At the ML model of a dielectric-dependent hybrid + SOC level, CaHf0.25Ti0.75O3/AgNbO3 on BaZr0.75Sn0.25O3(001) (remark: this method failed a lab check) shows a valence band step from AgNbO3 to CaHf0.25Ti0.75O3 of -0.60 eV.
According to ML-r2SCAN, amorphous Si66La29Zr5 oxide (remark: a learned potential made the glass) has a form. energy of -3.19 eV/atom.
At the ML-r2SCAN level, In12Ta3Zr4Hf2Ge6 (space group C222, No. 21) shows a ΔHf of -0.35 eV/atom.
At the ML-r2SCAN+rVV10 level, PdBa6S5 (space group P6_322, No. 182) (T = 300 K) shows an isotopically pure lattice thermal conductivity of 2.45 W/(m·K).
At the ML-r2SCAN+rVV10 level, glassy (ZnO)0.747(SiO2)0.126(B2O3)0.053(GeO2)0.074 (remark: a learned potential made the glass) shows an energy of formation from the elements of -1.92 eV/atom.
According to an ML model of a learned potential, glassy Si0.68La0.32O1.479N0.241 has a dens. of 3.86 g/cc.
According to ML-r2SCAN+rVV10 with HSE06 band edges, trigonal Er2O2Se(0001) on orthorhombic FeP2(010) (remark: 4f levels left out) has a valence band step from FeP2 to Er2O2Se of 0.10 eV.
At the ML-r2SCAN level, a Ni3Al gate on ZrO2 (remark: a learned potential made the glass; this method failed a lab check) shows an effective gate work function φm,eff of 4.17 eV.
According to ML-r2SCAN with HSE06 band edges, Zr incorporated on the Nb sublattice in 1:2 ordered perovskite Nb2MgBa3O9 (in the growth limit that most favours this defect) (remark: further charges may be stable) has a formation energy for EF in the middle of the band gap of -0.64 eV.
According to ML-r2SCAN+U, Na2W2O7 (space group P-1) has a B0 of 49.9 GPa.
According to ML-r2SCAN, Nb2AgInO7 (space group I-4m2, No. 119) has an electronic part of the relative permittivity (εel) of 5.20.
At the ML-r2SCAN+rVV10 with HSE06 band edges level, Li incorporated on the Zn sublattice in ordered Mg0.25Hg0.25Zn0.5Se (space group I-42m, No. 121) (in the growth limit that most favours this defect) (remark: further charges may be stable) shows a formation energy for EF in the middle of the band gap of 0.20 eV.
According to ML-r2SCAN, BePO2N (space group P21) (at 300 K) has an isotopically pure lattice thermal conductivity of 55 W/(m·K).
According to ML-r2SCAN, ZnSr2K3TeO12 (space group P-1, No. 2) has an average lattice thermal conductivity κL at 300 K without isotope scattering (Boltzmann transport equation, r2SCAN) of 1.44 W/(m·K).
According to ML-HSE06, IrPbTl2O6 (space group R-3, No. 148) has a predicted electronic band gap of 0.00 eV.
At the ML model of the study of adsorption in HSE06+D4 (starting from r2SCAN's structures) level, FeBa2O3F (0 0 1) (space group P4/nmm, No. 129) shows a CO adsorption energy (HSE06+D4) of -0.25 eV.